Machine-learning estimates, not calculations

According to estimated r2SCAN+rVV10, orthorhombic Mo$_2$C(111) covered by cubic FeNi$_3$(100) has a work of separation of 4.39 J/m².